ThNi4Al8 (space group I4/mmm), (100) surface plane | ML-r2SCAN | ΔE_F* (r2SCAN): -2.05 eV
VNi14Sn (space group Cm), (001) surface plane | ML-RPBE | energy of hydrogen adsorption with the revised Perdew–Burke–Ernzerhof (RPBE) functional: -0.45 eV
Dy2ThMn4Zn3W4 (space group P-4), (101) surface plane | an ML model of the study of adsorption in HSE06 (starting from r²SCAN+rVV10's structures) | CO adsorption energy (HSE06): -2.58 eV
Sr3ZnSe4 (space group P-43m), (110) surface | ML-RPBE | energy of hydrogen adsorption with the revised Perdew–Burke–Ernzerhof (RPBE) functional: 1.17 eV
Co21In2Zn6 (space group Fm-3m), (111) surface plane | ML-RPBE | energy of oxygen adsorption with the revised Perdew–Burke–Ernzerhof (RPBE) functional: -0.07 eV
Mn2OsGa (space group F-43m), (211) surface plane | ML-RPBE | energy of hydrogen adsorption with the revised Perdew–Burke–Ernzerhof (RPBE) functional: -0.56 eV
Cu8As (space group I4/mmm), (301) surface plane | ML-r2SCAN | ΔE_F* (r2SCAN): -0.37 eV
TiFe3 (space group P4/mmm), (100) surface plane | ML-RPBE | energy of hydrogen adsorption with the revised Perdew–Burke–Ernzerhof (RPBE) functional: -0.61 eV
Hg13Ni2Sb4 (space group Cmmm), (100) surface | ML-r2SCAN | ΔE_F* (r2SCAN): -0.20 eV
Fe2CoPt5 (space group Pbam), (010) surface plane | ML-r2SCAN | r²SCAN adsorption energy of OOH: 3.24 eV
Sn5Co4 (space group I4/mmm), (001) surface plane | ML-RPBE | energy of hydrogen adsorption with the revised Perdew–Burke–Ernzerhof (RPBE) functional: 0.03 eV
Zr3Cu5 (space group C2/c), (10-2) surface | an ML model of the study of adsorption in HSE06+D4 (starting from r²SCAN's structures) | energy of adsorption of oxygen from D4-corrected HSE06: -2.93 eV
Rh4Pd (space group I4/m), (310) surface | ML-r2SCAN | r²SCAN adsorption energy of CO: -2.30 eV
Mg2PdIr5B2 (space group P4/mbm), (110) surface plane | ML-RPBE | energy of sulfur adsorption with the revised Perdew–Burke–Ernzerhof (RPBE) functional: -2.12 eV
CaAl4 (space group Pnma), (112) surface plane | ML-r2SCAN | ΔE_F* (r2SCAN): -2.24 eV
NbRuP (space group Pnma), (101) surface plane | ML-RPBE | energy of oxygen adsorption with the revised Perdew–Burke–Ernzerhof (RPBE) functional: -1.42 eV